ordered Sr<sub>0.25</sub>Ba<sub>0.75</sub>SnO<sub>3</sub> (No. 6) was studied in ML-r²SCAN, where its valence-band hole effective mass equals 2.4 m₀.
Within ML-r²SCAN, the (100) surface of NaHo3O5 (Pnma) is found to have a r²SCAN adsorption energy of H<sub>2</sub>O of -1.1 eV.
Ag1 Fe1 Rh4 S8 (No. 216) was studied in ML-r²SCAN, where its m<sub>e</sub>* equals 3 m₀.
Within ML-HSE, EuRu6S8 (R-3) is found to have a predicted bandgap energy of 0.0 eV.
Ca1 Cd1 Te2(114) (No. 115) was studied in ML-BEEF-vdW, on RPBE's structures, where its energy of adsorption E<sub>ad</sub> of chlorine at the BEEF-vdW level equals -0.3 eV.
Within ML-HSE06 on a learned potential's paths, barium vacancy (V<sub>Ba</sub>) diffusion in Ba2 Cr1 Pa1 S6 (No. 14) (ion charge: 2, path: the easiest) is found to have an E<sub>mig</sub> of 1.7 eV.
Within ML-r2SCAN+rVV10, a-S<sub>0.73</sub>Sb<sub>0.17</sub>W<sub>0.1</sub> (remark: a learned potential made the glass) is found to have a tensile modulus of 17 GPa.
Within ML-r2SCAN+rVV10, a-Se<sub>0.32</sub>Te<sub>0.27</sub>Sb<sub>0.22</sub>Ge<sub>0.19</sub> (remark: a learned potential made the glass) is found to have a density (d) of 5.2 g cm⁻³.